| formula | space group | case | theory | remark | result |
|---|---|---|---|---|---|
| R-3m RbTmS2(0001) on R-3 MgTiO3(0001) | - | - | ML-r2SCAN+rVV10 with HSE06 band edges | 4f levels left out | valence band discontinuity ΔEv (positive if higher in the film) 2.97 eV |
| PbLuBi3Si3O13 | P63 | temperature: 300 | ML-r2SCAN | - | Tr(κL)/3 of the isotopically pure material at room temperature (BTE, r2SCAN functional) 0.98 W m⁻¹ K⁻¹ |
| Sr3V2O8(0001) on LaAsTe(100) | - | - | ML-r2SCAN+rVV10 with HSE06 band edges | - | valence band discontinuity ΔEv (positive if higher in the film) -4.23 eV |
| triclinic BaMgIn14Si7Te44 | P1 | - | ML-r2SCAN+rVV10 | - | ΔEf -0.33 eV atom⁻¹ |
| monoclinic La4SnSb (lanthanum tin antimonide) | C2/c | (20-1) surface | ML-RPBE | - | adsorption energy of atomic hydrogen at the GGA-RPBE level -0.77 eV |
| rhombohedral InTiGePSe6(10-10) | R3 | - | ML-r2SCAN+rVV10 | - | surface energy 0.43 J m-2 |
| rhombohedral Sc2CrVO6 (scandium chromium vanadium oxide) | R3 | - | ML-HSE06 | - | estimated bandgap 3.04 eV |
| KSbO3/LaSc0.75Al0.25O3 (substrate: LaScO3(001)) | - | - | an ML model of a dielectric-dependent hybrid + spin-orbit coupling | this method failed a lab check | valence band discontinuity ΔEv (positive if higher in the first layer) -0.25 eV |